Surrogate-model predictions for known or invented materials.

Task: estimate the ML-r²SCAN+U shifted to the HSE06 gap result for RbKMnV2O7 (P-1).
Answer: direct absorption coefficient at 589 nm 0 per μm